Estimates, from a fitted model

Each compound, then its ML-estimated elastic constant c11 [GPa]
CoRb4Cl6 is 31
InO is 110
Hf2Gd2Se7 is 110
Mn0.7Mg0.3F2 [No. 136] is 120
In0.97Al0.03 is 50
Y3Yb is 49
Co2SrO4 [No. 227] is 220
NiPdTi is 220
Hf0.98Nb0.02C0.93 is 510
Fe0.7Pd0.3 is 180
Ce2Au2Ga is 110
Zn0.96Fe0.04S is 100
Co3Ge is 280
CrTiNb is 240
CuBa3Sb2O9 is 190
Ir3Ge is 430
Zn0.74Fe0.18Co0.004Mg0.076Al1.99O4 is 290
Ho3In3SF24 is 77
Ti0.99Nb0.01B1.97 [No. 191] is 664
PtYF5 is 90
Fe0.97Mg0.03CO3 [R-3c] is 230
FeIF is 65
FeLi is 70
In12Ru4La is 150